Formula  Space group  Functional  Electron mass (along c) [m_e]
magnesium technetium oxide Mg2TcO4  I4/mmm  ML-DFT (r2SCAN)  6
RbZn2(BO3)Br2  Amm2  ML-DFT (r2SCAN)  0.4
ZnPdSeO6  P321  ML-DFT (r2SCAN)  1.7
BiAl(BO3)2  R-3  ML-DFT (r2SCAN)  1.5